Properties predicted by machine learning for possibly hypothetical materials (not first-principles results)

ML-r²SCAN gives Sr2Y2S5 (Pbam) a mass per unit volume of 3.8 g/cm³.

ML-HSEsol predicts that Sc4HgTe7 (P-3m1) has a mass per unit volume of 6.1 g/cm³.

ML-r²SCAN gives Hf3Fe3Co2Pd2 (Cm) a mass per unit volume of 12 g/cm³.

ML-r2SCAN+rVV10 gives In2Zn (Fmmm) a mass per unit volume of 7.5 g/cm³.

ML-r²SCAN predicts that Zr4IrSn (P4/mcc) has a mass per unit volume of 8.6 g/cm³.

ML-r²SCAN gives SrRh2HfSn4 (R-3m) a mass per unit volume of 8.4 g/cm³.

ML-r2SCAN+rVV10 gives ZnGa2TiN4 (I-42m) a mass per unit volume of 5.5 g/cm³.

ML-r²SCAN predicts that Mn4Ni9Cd8 (P4/m) has a mass per unit volume of 8.7 g/cm³.

ML-r²SCAN predicts that Hf4Ti2Nb6V3Tc2Ru (P-43m) has a mass per unit volume of 10 g/cm³.

ML-r²SCAN gives La2VCo16 (R3m) a mass per unit volume of 8.4 g/cm³.

ML-r2SCAN+rVV10 gives C14Rb10FN3O (R3m) a mass per unit volume of 3.1 g/cm³.

ML-r2SCAN+rVV10 predicts that CaNi2Al (Pmma) has a mass per unit volume of 4.6 g/cm³.